Neural-network predictions for real and hypothetical materials (not first-principles results).

ML-r²SCAN+rVV10 run on Cs1 Fr2 H9 K2 Rb4 [I4/mmm, No. 139], at 300 K finished: isotopically pure κph = 1.29 W/(m·K)
ML-r²SCAN+rVV10 run on Cu2ZnSiSe2S2 [C2], temperature: 300 finished: mean κ_lat at 300 K with no phonon–isotope scattering (r2SCAN phonon BTE) = 5.9 W/(m·K)
ML-r2SCAN meta-GGA run on Cu1 Nd2 O5 Se1 Zr1 [Ima2, No. 46], temperature: 300 finished: mean κ_lat at 300 K with no phonon–isotope scattering (r2SCAN phonon BTE) = 3.03 W/(m·K)
ML-r²SCAN+rVV10 run on SrTh2S5 [P21/c] finished: mean κ_lat at 300 K with no phonon–isotope scattering (r2SCAN phonon BTE) = 2.02 W/(m·K)
ML-r2SCAN meta-GGA run on In3 Na3 S8 Sn1 [R-3m, No. 166] finished: mean κ_lat at 300 K with no phonon–isotope scattering (r2SCAN phonon BTE) = 2.24 W/(m·K)
ML-r²SCAN+rVV10 run on As10 Ga3 In2 K10 Na5 [P4212, No. 90] finished: mean κ_lat at 300 K with no phonon–isotope scattering (r2SCAN phonon BTE) = 0.69 W/(m·K)
ML-r²SCAN+rVV10 run on C10H14 [P21/c, No. 14] finished: mean κ_lat at 300 K with no phonon–isotope scattering (r2SCAN phonon BTE) = 2.09 W/(m·K)
ML-r2SCAN meta-GGA run on Au1 Co3 Cs2 Se9 Sn3 [P1, No. 1], at 300 K finished: isotopically pure κph = 0.39 W/(m·K)
ML-r2SCAN meta-GGA run on Bi4 Gd2 O9 [P21/c, No. 14], at 300 K finished: isotopically pure κph = 1.25 W/(m·K)
ML-r2SCAN meta-GGA run on As2 K1 Li4 O8 Rb1 [Pmmm, No. 47], at 300 K finished: isotopically pure κph = 1.56 W/(m·K)
ML-r2SCAN meta-GGA run on Lu3AlP4 [P-43m], at 300 K finished: isotopically pure κph = 10.8 W/(m·K)
ML-r²SCAN+rVV10 run on Rb7Er6IrS14 [R-3], at 300 K finished: isotopically pure κph = 2.06 W/(m·K)
ML-r2SCAN meta-GGA run on Cd1 Ga2 P4 Si1 [I-42m, No. 121], at 300 K finished: isotopically pure κph = 23.2 W/(m·K)
ML-r²SCAN+rVV10 run on Hg1 S2 Tl2 [P-3m1, No. 164], temperature: 300 finished: mean κ_lat at 300 K with no phonon–isotope scattering (r2SCAN phonon BTE) = 0.59 W/(m·K)
ML-r2SCAN meta-GGA run on Ag1 Ca8 Li1 Lu2 S12 [Pm, No. 6] finished: mean κ_lat at 300 K with no phonon–isotope scattering (r2SCAN phonon BTE) = 1.53 W/(m·K)
ML-r2SCAN meta-GGA run on Cu1 K5 S4 Se4 [C2, No. 5], temperature: 300 finished: mean κ_lat at 300 K with no phonon–isotope scattering (r2SCAN phonon BTE) = 0.57 W/(m·K)